Machine-learning estimates, not calculations

## corundum (alumina), Zn$_{\mathrm{Al}}$–Cu$_{\mathrm{Al}}$
estimated HSE results
remark: shallow levels aren't counted
charge-state transition level (+/0) under the CBM: 7.5 eV

## polar orthorhombic hafnium oxide (Pca2$_1$, No. 29), W hopping between interstitial positions, +1 charge state
ML-estimated r²SCAN results
migration barrier: 2.54 eV